Approximate values: calculated results with some random noise added.

For the ΔG_seg at grain boundaries of W-doped hcp-Co at 400 K, approximate DFT (r2SCAN) yields about -0.08 eV.
Checked the approximate DFT (r2SCAN) ΔG_seg at grain boundaries for Cl in Au at 400 K and got -0.70 eV.
When Ni in Rh at 450 K is treated with approximate DFT (r2SCAN), the ΔG_seg at grain boundaries is -0.24 eV.
Approximate DFT (r2SCAN) puts the ΔG_seg at grain boundaries for a solid solution of mercury in gold at a temperature of 650 K at -0.5 eV.
Note that the approximate DFT (r2SCAN) ΔG_seg at grain boundaries for a solid solution of boron in silver at a temperature of 900 K is -0.2 eV.
The approximate DFT (r2SCAN) number for the ΔG_seg at grain boundaries of a solid solution of hydrogen in silver at a temperature of 400 K is 0.1 eV.
Method: approximate DFT (r2SCAN); property: ΔG_seg at grain boundaries; structure: Li in Cu at 800 K; value: about -0.4 eV.
Result for Mg-doped hcp-Co at 800 K, approximate DFT (r2SCAN) level, ΔG_seg at grain boundaries: about -0.43 eV.
Using approximate DFT (r2SCAN), we find that the ΔG_seg at grain boundaries for a solid solution of copper in titanium at a temperature of 450 K is -0.46 eV.
The predicted ΔG_seg at grain boundaries for a solid solution of ruthenium in tungsten at a temperature of 700 K, using approximate DFT (r2SCAN), is -1.46 eV.
The entry for a solid solution of arsenic in tungsten at a temperature of 550 K records the approximate DFT (r2SCAN) ΔG_seg at grain boundaries as -1.76 eV.
Approximate DFT (r2SCAN) predicts the ΔG_seg at grain boundaries for a solid solution of tantalum in aluminum at a temperature of 650 K to be about -0.2 eV.
Method: approximate DFT (r2SCAN); property: ΔG_seg at grain boundaries; structure: a solid solution of lithium in copper at a temperature of 800 K; value: about -0.50 eV.
Approximate DFT (r2SCAN) | a solid solution of silicon in iridium at a temperature of 550 K | ΔG_seg at grain boundaries | about -0.9 eV
Evaluating the ΔG_seg at grain boundaries for W in Ti at 650 K with approximate DFT (r2SCAN) gives -0.5 eV.
